Approximate values from a learned model for materials that may not exist:

[ML-r²SCAN] tetragonal Ba₂PdZn₃Ge₄ (P-4m2): bulk modulus = 64 GPa
[ML-HSE06] melt-quenched amorphous silicon lanthanum aluminum oxide (Si₀.₅₁La₀.₃₉Al₀.₁O₁.₇₅₅) (remark: a learned potential made the glass): estimated electronic gap counting tail states = 5.8 eV
[ML-HSE06] melt-quenched amorphous Si₃₃.₉Sr₃.₈O₄₃.₆N₁₈.₇ (remark: a learned potential made the glass): estimated electronic gap counting tail states = 4.5 eV
[ML-r2SCAN+rVV10] tetragonal ordered CdSe₀.₅S₀.₅ (I-42d), at 300 K: κL (isotopically pure) = 7 W m-1 K-1
[ML-r²SCAN] ZrAg on InAlP2(001): energy per unit interface area = -0.9 J m-2
[ML-r²SCAN] tetragonal HfRhIn₅ (P4/mmm): intraband plasma frequency = 5.0 eV
[ML-r2SCAN+rVV10 with HSE06 band edges] VTc(100) (Pm-3m)/LaYO₃(001) (Pnma) interface (remark: this method failed a lab check): barrier height ΦBn = 2.3 eV
[ML-r2SCAN+rVV10] TiS₂/1L-MoSi₂N₄: unrelaxed separation energy per unit area = 0.3 J m-2
[ML-r2SCAN+rVV10] triclinic C₂₄H₂₆Br₂Si₂ (P-1): shear modulus = 4.3 GPa
[ML-r²SCAN] Co4Al11 (P-1): intraband plasma frequency = 2.9 eV
[ML-r2SCAN+rVV10] Ga6Te11Se4 (Cm): bulk modulus = 22 GPa
[ML-r2SCAN+rVV10 with HSE06 band edges] film of Gd₃NbO₇(010) (Cmcm) on LaOS(201) (Cmce) (remark: 4f levels left out): valence band discontinuity ΔEv (positive if higher in Gd₃NbO₇) = -1.7 eV
[ML-r2SCAN+rVV10] rhombohedral Li₂MgGe₂Te₄ (R-3m): estimated energy gap = 1.3 eV
[ML-r²SCAN] cubic Mn₃Ir (Pm-3m), V(Ir)⁰, Ir-rich: ΔEf = 3.0 eV
[ML-r2SCAN with HSE06's shift] melt-quenched amorphous Ge-Se-As (31 at.% Se and 26 at.% As, balance Ge) (remark: a learned potential made the glass; this method failed a lab check): estimated Tauc gap = 0.7 eV
[ML-r²SCAN] melt-quenched amorphous niobium titanium aluminum oxide (Nb₀.₃₈Ti₀.₃₁Al₀.₃₁O₂.₀₃₅) (remark: a learned potential made the glass): εs = 19
[ML-r2SCAN+rVV10] monoclinic YIn₂AlS₆ (C2/c): shear modulus = 19 GPa
[ML-r²SCAN] a-Fe-P-Co (17 at.% P and 17 at.% Co, balance Fe) (remark: a learned potential made the glass): mass density ρm = 7.4 g/cm^3
[ML-r²SCAN] tetragonal La₃PdRh₄ (P4/mmm): estimated energy gap = 0.0 eV
[ML-HSE06] melt-quenched amorphous Ga₂₉.₉Ti₉.₄O₅₄.₆N₆.₁ (remark: a learned potential made the glass): estimated electronic gap counting tail states = 3.8 eV
[ML-r2SCAN+rVV10] Cmcm ZrGe2(001) on Fm-3m Ag(111) (remark: this method failed a lab check): interface separation energy = 1.8 J m-2
[ML-HSE06] rhombohedral Ba₂RaNi₅F₁₆ (R-3m), (10-11) face, from the bulk band edges: VBM depth below vacuum = 7.7 eV
[ML-r2SCAN+rVV10] monoclinic MnIn₁₇Ga₁₈Sb₃₅Se (Pm): ΔEf = -0.2 eV per atom
[ML-r²SCAN] cubic Ru₃Pd (Pm-3m), pair of Pd_Ru and Ru_Pd antisite defects, charge: 0: total energy change on exchanging the positions of two nearby atoms = -0.1 eV